Machine-learning estimates, not calculations

* Ti(10-11) with a Ti2GaC(0001) overlayer: ML-predicted r²SCAN+rVV10 work of separation 4.37 J/m²